Machine-learned estimates follow: all values approximate what the named method would give, and none is a calculation or measurement. Some random noise has been added.

For the complex formed by substitutional Pt on the Si site and substitutional vanadium on the Si site in zinc-blende SiC, the pair binding energy (positive if bound) for neutral defects at the ML-HSE06 level of theory is 2.0 eV.
In this work, the association energy for neutral defects (positive = bound) for boron on the silicon site adjacent to a scandium interstitial in tetragonal HfSiO4 (I41/amd) at the ML-HSE06 level is 7.3 eV.
The ML-HSE06 E_bind (energy released on pairing) for neutral defects for a nearest-neighbor As_{S}–Cr_{Mo} pair in molybdenite (MoS2) (P6_3/mmc) is 0.43 eV.
We report the ML-HSE06 pair binding energy (neutral defects, > 0 is attractive) for a Cl-on-O substitution complexed with interstitial Zn in tetragonal germania as -0.6 eV.
For the binding energy of the complex (positive if bound) for neutral defects of a Pt-on-Si substitution complexed with the Si vacancy in 3C-silicon carbide (F4̄3m), ML-HSE06 yields 1.5 eV.
With ML-HSE06, the binding energy (positive if they attract) (between neutral defects) for a La atom occupying a Ge lattice site neighboring a Ge-site vacancy in tetragonal germanium(IV) oxide is about 2.41 eV.
Method: ML-HSE06; property: binding energy for neutral defects (energy cost of separating the pair); structure: the Ba_{W}-Cu_{i} complex in 2H-WSe2 (P63/mmc, #194); value: 1.79 eV.
At the ML-HSE06 level, the binding energy (positive if they attract) (between neutral defects) for the O vacancy adjacent to substitutional Ga on the Ge site in tetragonal germanium dioxide is 2.14 eV.
In ML-HSE06, the binding energy Eb for neutral defects (> 0 is attractive) associated with a complex of an O-site vacancy and a Na atom occupying an In lattice site (V_O–Na_In) in bixbyite In2O3 (Ia-3) is about 4.6 eV.
